triclinic La$_4$Ti$_3$O$_{12}$ in #1, oxygen vacancy | ML-HSE06 hybrid DFT (remark: further charges may be stable) | transition level ε(-1/0) measured from the VBM: 4.07 eV